Note: every value here is a machine-learned estimate of the named method's result; none was calculated or measured. Some random noise has been added.

Q: What is the ML-estimated HSE06 hybrid DFT E_bind for neutral pair from neutral constituents (isolated defects minus complex) for the Pt–Bi complex (Ptᵢ–Bi_Hf) in HfSiO₄ (I4₁/amd, #141)? A: about 2.1 eV.
For a system consisting of interstitial tungsten next to a germanium dopant on a zinc site in GaInO$_4$Zn (P2/m, ordered alloy structure), the ML-estimated HSE06 hybrid DFT binding energy (positive if they attract) (between neutral defects) is about -0.52 eV.
For a nearest-neighbor La_Zn–Y_Zn pair in zinc monoselenide, we find the ML-estimated HSE06 hybrid DFT Eb for neutral pair from neutral constituents (energy cost of separating the pair) to be 0.22 eV.
In the case of the (Be_Al–Mg_Al) defect complex in B3 aluminium arsenide, the binding energy (positive if they attract) (between neutral defects) from ML-estimated HSE06 hybrid DFT is 0.5 eV.
Modelling a complex of Al at an interstitial site and a N-on-Sb substitution in gallium antimonide with ML-estimated HSE06 hybrid DFT, one finds that the association energy (neutral pair from neutral constituents, energy cost of separating the pair) is 2.40 eV.
Note that the ML-estimated HSE06 hybrid DFT association energy for neutral defects (positive means attraction) for Re on Ti's site next to interstitial Mn in anatase TiO2 (I41/amd) is 2.3 eV.
Question: For the complex formed by an oxygen vacancy defect and a copper-on-yttrium substitution (VO–CuY) in cubic Y₂O₃, what is the binding energy Eb (positive = bound) for neutral defects in ML-estimated HSE06 hybrid DFT? Answer: 6.3 eV.
